These calculated values have been blurred a little, so none is exact.

Checked the approximate HSE06 metastable (2-/-) CTL above the VBM for a pair made of a vacant indium site and substitutional lithium on the zinc site (Va_In–Li_Zn) in GaInO₄Zn (P2/m, No. 10, ordered alloy) (remark: the host may rearrange around Li_Zn–v_In(-1); Li_Zn–v_In can rearrange into a lower defect) and got 1.72 eV.
Result for a pair made of substitutional yttrium on the hafnium site and substitutional nitrogen on the oxygen site (Y_Hf–N_O) in HfO₄Zr (Pc, No. 7, ordered alloy), approximate r²SCAN level, metastable (2-/-) CTL above the VBM: 1.30 eV.
The table lists the approximate HSE06 metastable (0/+) CTL above the VBM for a pair made of substitutional silicon on the scandium site and substitutional fluorine on the oxygen site (Si_Sc–F_O) in cubic O₃Sc₂ (Ia-3, No. 206) as about 5.0 eV.
Turning to a pair made of substitutional scandium on the hafnium site and substitutional gallium on the hafnium site (Sc_Hf–Ga_Hf) in HfO₄Zr (Pc, No. 7, ordered alloy), the approximate r²SCAN metastable (3-/2-) CTL above the VBM amounts to 4.53 eV.
Property: metastable (2-/-) CTL above the VBM; system: a pair made of an interstitial fluorine atom and substitutional nitrogen on the oxygen site (Fᵢ–N_O) in monoclinic O₂Zr (P2₁/c, No. 14) (remark: N_O–F_i can rearrange into a lower defect); approximate HSE06 value: about 1.5 eV.
The entry for a pair made of substitutional scandium on the hafnium site and substitutional magnesium on the hafnium site (Sc_Hf–Mg_Hf) in HfO₂ (Pca2₁, No. 29) records the approximate r²SCAN metastable (3-/2-) CTL above the VBM as about 0.75 eV.
Turning to a pair made of substitutional nitrogen on the tellurium site and substitutional nitrogen on the tellurium site (N_Te–N_Te) in TeZn (F-43m, No. 216) (remark: the host may rearrange around N_Te–N_Te(+2)), the approximate HSE06 metastable (+/2+) CTL above the VBM amounts to about 1.44 eV.
With the approximate r²SCAN functional, the metastable (3+/4+) CTL above the VBM for Ca on Hf's site next to S on O's site in monoclinic HfO2 (P21/c) (remark: Ca_Hf–S_O(+4) may not be converged) works out to about 0.71 eV.
Result for a pair made of substitutional tantalum on the hafnium site and substitutional nitrogen on the oxygen site (Ta_Hf–N_O) in HfO₂ (Pca2₁, No. 29) (remark: some electrons of N_O–Ta_Hf(-3) may be the host's own), approximate r²SCAN level, metastable (3-/2-) CTL above the VBM: 4.9 eV.
